Fe2W3O12 (Pbcn) by ML-r2SCAN+U => effective mass of electrons 22.1 m_e